Estimated by a model fitted to DFT

crystal	space group	system	method	result
zinc-blende ZnS	-	Ga_S bound to a nearest-neighbour S vacancy carrying total charge +1	surrogate r2SCAN	energy barrier for diffusion (excluding formation) 2.04 eV
β-Si3N4	-	+1 state of Ge atom at an interstitial site	ML-predicted HSE06	migration barrier 0.16 eV
zinc-blende ZnSe	-	mobile interstitial In in charge state +1	estimated r2SCAN	migration barrier 0.97 eV
monoclinic ZrO2	-	Ru(i)(0)	estimated r2SCAN	hopping barrier for long-range diffusion 2.56 eV
MgO	Fm-3m	silver migration by the interstitial mechanism, rock-salt, charge 0	ML-predicted HSE06	migration enthalpy 0.34 eV
SnO2	P42/mnm	diffusing Br interstitials in charge state +3, rutile	ML-HSE06	long-range migration barrier 1.22 eV
Y3Al5O12	Ia-3d	interstitial bromine diffusion, garnet, charge -1	ML-HSE06	diffusion barrier 0.74 eV
SnO	P4/nmm	Hf interstitial, q = +4, tetragonal	surrogate HSE06	migration energy 1.27 eV
zircon, ZrSiO4	-	Al interstitial in the +1 charge state	ML-predicted r2SCAN	diffusion barrier 1.18 eV
GaN	-	Se on the N site paired with a N vacancy [+2], wurtzite	estimated r2SCAN	hopping barrier for long-range diffusion 4.32 eV
ZnTe	-	interstitial Ta atom [+5], zinc-blende	ML-estimated r2SCAN	hopping barrier for long-range diffusion 1.9 eV
SiO2	-	-1 state of interstitially diffusing Br, α-quartz	ML-estimated HSE06	kinetic barrier to long-range diffusion 0.25 eV
Si	Fd-3m	interstitial Cr atom carrying total charge +1, diamond-cubic	ML-r2SCAN	migration enthalpy 0.73 eV
WSe2	P63/mmc	interstitial Cr atom with charge +1, bulk 2H	ML-HSE06	diffusion barrier 0.92 eV
SrTiO3	I4/mcm	+2 state of Ge_int, tetragonal	estimated HSE06	migration barrier 0.87 eV
zinc-blende CdTe	-	Se on interstitial sites with charge +2	ML-r2SCAN	migration barrier 0.7 eV
HfO2	Pca21	interstitial In diffusion, polar orthorhombic, charge +3	ML-predicted HSE06	activation energy for migration 2.23 eV
Y2O3	Ia-3	-1 state of N(i), bixbyite	ML-predicted r2SCAN	migration barrier 1.55 eV
YOF	R-3m	+2 state of interstitially diffusing Pd, rhombohedral	ML-estimated HSE06	migration barrier 2.03 eV
Sc2O3	Ia-3	vacancy-mediated Sr_Sc (V_Sc partner) in charge state -4, bixbyite	ML-estimated r2SCAN	kinetic barrier to long-range diffusion 2.74 eV
zinc-blende InP	-	W in interstitial configuration with charge +1	ML-HSE06	rate-limiting migration barrier 1.12 eV
C	Fd-3m	+1 state of substitutional Ag on the C sublattice diffusing with a C vacancy, diamond-cubic	estimated HSE06	migration barrier 8.59 eV
AlAs	F-43m	interstitial W diffusion, zinc-blende, charge +2	ML-r2SCAN	migration barrier 1.24 eV
BAs	-	Mn in interstitial configuration [+2], zinc-blende	ML-estimated r2SCAN	migration barrier 1.81 eV